Surrogate-model predictions for real and hypothetical materials:

ML-r²SCAN+rVV10 run on double-layer TaS(SH) (remark: this method failed a lab check) finished: work of separation W_sep = 0.329 J/m^2
ML-r²SCAN+rVV10 run on double-layer Al₂Te₃ (remark: this method failed a lab check) finished: work of separation W_sep = 0.221 J/m^2
ML-r²SCAN+rVV10 run on double-layer MoNCl₃ (remark: this method failed a lab check) finished: work of separation W_sep = 0.161 J/m^2
ML-r²SCAN+rVV10 run on double-layer AlNH₃F₃ (remark: this method failed a lab check) finished: work of separation W_sep = 0.575 J/m^2
ML-r²SCAN+rVV10 run on double-layer GeAsSe (remark: this method failed a lab check) finished: work of separation W_sep = 0.272 J/m^2
ML-r²SCAN+rVV10 run on double-layer Ta₂SbS₆ (remark: this method failed a lab check) finished: work of separation W_sep = 0.325 J/m^2
ML-r²SCAN+rVV10 run on double-layer NbTe₂I₂ (remark: this method failed a lab check) finished: work of separation W_sep = 0.238 J/m^2
ML-r²SCAN+rVV10 run on double-layer ZrTeS (remark: this method failed a lab check) finished: work of separation W_sep = 0.283 J/m^2
ML-r²SCAN+rVV10 run on double-layer PbP₂S₄ (remark: this method failed a lab check) finished: work of separation W_sep = 0.252 J/m^2
ML-r²SCAN+rVV10 run on double-layer ThNI (remark: this method failed a lab check) finished: work of separation W_sep = 0.277 J/m^2
ML-r²SCAN+rVV10 run on double-layer GeSb₂Te₄ (remark: this method failed a lab check) finished: work of separation W_sep = 0.328 J/m^2
ML-r²SCAN+rVV10 run on double-layer BiS₂ (remark: this method failed a lab check) finished: work of separation W_sep = 0.374 J/m^2
ML-r²SCAN+rVV10 run on double-layer CoPS₄ (remark: this method failed a lab check) finished: work of separation W_sep = 0.264 J/m^2
ML-r²SCAN+rVV10 run on double-layer TcTe₂ (remark: this method failed a lab check) finished: work of separation W_sep = 0.329 J/m^2
ML-r²SCAN+rVV10 run on bilayer WTe2 (remark: this method failed a lab check) finished: work of separation W_sep = 0.341 J/m^2
ML-r²SCAN+rVV10 run on bilayer TlSnTe3 (remark: this method failed a lab check) finished: work of separation W_sep = 0.347 J/m^2
ML-r²SCAN+rVV10 run on double-layer CdSe (remark: this method failed a lab check) finished: work of separation W_sep = 0.290 J/m^2
ML-r²SCAN+rVV10 run on double-layer Ni₂SbSe₂ (remark: this method failed a lab check) finished: work of separation W_sep = 0.492 J/m^2
ML-r²SCAN+rVV10 run on double-layer RhNiTe₄ (remark: this method failed a lab check) finished: work of separation W_sep = 0.743 J/m^2
ML-r²SCAN+rVV10 run on bilayer ReSeS (remark: this method failed a lab check) finished: work of separation W_sep = 0.333 J/m^2
ML-r²SCAN+rVV10 run on double-layer CrSbS₄ (remark: this method failed a lab check) finished: work of separation W_sep = 0.272 J/m^2
ML-r²SCAN+rVV10 run on double-layer MoAg₂Se₄ (remark: this method failed a lab check) finished: work of separation W_sep = 0.290 J/m^2
ML-r²SCAN+rVV10 run on bilayer ScPSe4 (remark: this method failed a lab check) finished: work of separation W_sep = 0.249 J/m^2
ML-r²SCAN+rVV10 run on double-layer V₂LiS₄ (remark: this method failed a lab check) finished: work of separation W_sep = 0.379 J/m^2